Estimates for ideal, clean interfaces

cubic silicon (110) on orthorhombic calcium zirconate (010) by ML-predicted r²SCAN+rVV10 => work of separation W<sub>sep</sub> 1.5 J/m²
marcasite-type copper diselenide (101) on stannite Cu<sub>2</sub>CdGeTe<sub>4</sub> (001) by ML-predicted r²SCAN+rVV10 (remark: this method failed a lab check: work of separation) => work of separation W<sub>sep</sub> 0.6 J/m²
CsCl-type thorium monotelluride (110) on cubic yttrium oxide (110) by ML-predicted r²SCAN+rVV10 (remark: this method failed a lab check: work of separation) => work of separation W<sub>sep</sub> 1.9 J/m²
tantalum (110)/silica (100) (rutile type) interface by ML-predicted r²SCAN+rVV10 (remark: this method failed a lab check: a work of adhesion's change between two substrates) => work of separation W<sub>sep</sub> 1.4 J/m²
cubic Cu<sub>3</sub>Au (110) on tetragonal magnesium fluoride (110) by ML-predicted r²SCAN+rVV10 (remark: this method failed a lab check: work of separation) => work of separation W<sub>sep</sub> 0.6 J/m²
AgMg(110) on SiO2(001) (α-cristobalite structure) by ML-predicted r²SCAN+rVV10 (remark: this method failed a lab check: a work of adhesion's change between two substrates) => work of separation W<sub>sep</sub> 1.9 J/m²
titanium aluminide (101)/titanium disilicide (010) (C49 type) interface by ML-predicted r²SCAN+rVV10 (remark: this method has passed no lab check, and failed one on pairs that react) => work of separation W<sub>sep</sub> 3.7 J/m²
tetragonal copper gallium telluride (110) on half-Heusler LiAlGe (110) by ML-predicted r²SCAN+rVV10 => work of separation W<sub>sep</sub> 1.4 J/m²
Cu<sub>3</sub>Au (111)/anti-CdI2-structured diniobium carbide (01−11) interface by ML-predicted r²SCAN+rVV10 (remark: this method has passed no lab check, and failed one on pairs that react) => work of separation W<sub>sep</sub> 3.1 J/m²
monoclinic cobalt monogermanide (100) on hexagonal hafnium (10-10) by ML-predicted r²SCAN+rVV10 => work of separation W<sub>sep</sub> 4.6 J/m²
B2 TbMg (100) on silica (101) (P4<sub>3</sub>2<sub>1</sub>2) by ML-predicted r²SCAN+rVV10 (remark: this method failed a lab check: work of separation) => work of separation W<sub>sep</sub> 3.2 J/m²
Im-3m W(110) on P4/mmm TiAlN2(001) [rock salt (100)] by ML-predicted r²SCAN+rVV10 => work of separation W<sub>sep</sub> 3.3 J/m²
hexagonal ruthenium (10-10) on MAX-phase Ti<sub>2</sub>GaN (10-10) by ML-predicted r²SCAN+rVV10 => work of separation W<sub>sep</sub> 3.1 J/m²
hexagonal titanium (0001) on orthorhombic magnesium germanium nitride (100) by ML-predicted r²SCAN+rVV10 (remark: this method failed a lab check: work of separation) => work of separation W<sub>sep</sub> 3.3 J/m²
cubic MgAg (100) on rhombohedral MgAl<sub>2</sub>Se<sub>4</sub> (0001) by ML-predicted r²SCAN+rVV10 (remark: this method failed a lab check: work of separation) => work of separation W<sub>sep</sub> 0.4 J/m²
tetragonal tungsten disilicide (001) on tetragonal copper gallium sulfide (101) by ML-predicted r²SCAN+rVV10 (remark: this method failed a lab check: work of separation) => work of separation W<sub>sep</sub> 1.6 J/m²